Estimates, from a fitted model

For each compound: ML-estimated band gap energy [electron-volts]; ML-estimated melting point [K]; ML-estimated formation enthalpy [eV/atom]; ML-estimated relative permittivity
Ge₅Bi₄Se₁₂ is 0.63 890 -0.36 103
Rb₀.₉₅K₀.₀₅Se₂Sb is 1.56 840 -0.73 18.2
MgEu₂Ge₂S₆O (P4̄2₁m, #113) is 2.29 1300 -1.60 9.6
HoKSe₂ is 3.17 1700 -1.99 10.9
Zn2Ge4SO12 is 5.02 1200 -1.79 7.4
La₉Cu₃Cs₄Se₁₇ is 1.99 1500 -1.88 13.4
Si2AgSbSe6 is 1.63 930 -0.38 23.4
CsZr₀.₁₉W₁.₈₁O₆ is 3.39 1300 -2.37 25.0
Se₁.₁S₀.₉W₀.₇₄Mo₀.₂₆ is 1.77 1500 -0.78 12.5
K2CdI4 is 3.61 680 -1.29 6.4
Ga₁.₆₈P₀.₃₂Se₀.₁₅ is 1.14 720 -0.24 22.2
SnTl₄I₆ is 2.13 640 -0.60 30.7
Pb₇Sc₄S₁₃ (C2/m, #12) is 1.25 1400 -1.19 60
MgSb₄Se₇ is 0.90 950 -0.43 92
RbBaN₃H₆ is 3.35 660 -0.48 8.2
ZrRbNaO₃ is 4.95 1500 -2.81 11.8